Surrogate-model predictions for real and hypothetical materials (not calculations):

Q: What does ML-GW (G0W0@r2SCAN) give for La3MgAlTe7 (space group P63)?
A: The estimated band gap with spin-orbit coupling is 2.22 eV.

Q: What does ML-HSE06 hybrid DFT give for ZnSi2Ag4HgTe4S4 (space group C2)?
A: The estimated band gap with spin-orbit coupling is 1.34 eV.

Q: What does ML-r2SCAN+rVV10 give for CsInSn2Br6 (space group R3)?
A: The estimated band gap with spin-orbit coupling is 1.87 eV.

Task: estimate the ML-r2SCAN meta-GGA result for Zr5Ti4Pd4 (space group I4/m).
Answer: estimated band gap with spin-orbit coupling 0.00 eV